{"formula": "YSc2Be3Al3Si3C9", "sg": "P6_3, hexagonal", "xc": "ML-r2SCAN meta-GGA", "bulk modulus [GPa]": 181}
{"formula": "FeAlTiO5", "sg": "Cmc21", "xc": "ML-r2SCAN, quasi-harmonic to first order", "mean linear thermal expansion at 300 K by r2SCAN [10⁻⁶/K]": 5.5}
{"formula": "W3Tc in contact with amorphous ZrO2, with 7 O/nm² at the interface", "xc": "ML-r2SCAN meta-GGA", "remark": "a learned potential made the glass", "unrelaxed work of separation [J/m²]": 2.90}
{"formula": "crystalline Zr3WC4 in contact with amorphous HfSiO4", "xc": "ML-r2SCAN meta-GGA", "remark": "a learned potential made the glass; this method failed a lab check", "effective work function [eV]": 4.25}
{"formula": "NiTh2S4", "sg": "P2_1, monoclinic", "xc": "ML-r2SCAN meta-GGA", "bulk modulus [GPa]": 89}
{"formula": "EuNaTiSe4", "sg": "C2/m, monoclinic", "xc": "ML-r2SCAN meta-GGA", "estimated band gap [eV]": 0.00}
{"formula": "NaBr (100) deposited on rhombohedral Al2O3 (0001), lattice match 2", "xc": "ML-r2SCAN+rVV10 with HSE06 band edges", "valence offset (film less substrate) [eV]": 0.67}
{"formula": "C7H6Br2N4Zn", "sg": "Cc, monoclinic", "xc": "ML-HSE06 hybrid DFT", "estimated band gap [eV]": 3.96}